Surrogate-model predictions

{"compound": "tetragonal SnO2(110)/rhombohedral SrCN2(01-12)", "method": "estimated r2SCAN+rVV10", "interfacial work of separation [J/m^2]": 1.09}
{"compound": "tetragonal HfSiO4(101)/tetragonal PdS(101)", "method": "estimated r2SCAN+rVV10", "interfacial work of separation [J/m^2]": 0.92}
{"compound": "monoclinic Cu2SnS3(010)/rhombohedral BiAlO3(11-20)", "method": "estimated r2SCAN+rVV10", "interfacial work of separation [J/m^2]": 1.34}
{"compound": "cubic NbC(100)/orthorhombic Cu2CdSiS4(010)", "method": "estimated r2SCAN+rVV10", "remark": "this method failed a lab check: work of separation", "interfacial work of separation [J/m^2]": 0.9}